compound  symmetry  functional  elastic constant C$_{13}$ [GPa]
HfTi$_{3}$As$_{2}$P$_{2}$  P3m1  ML-DFT (r2SCAN)  100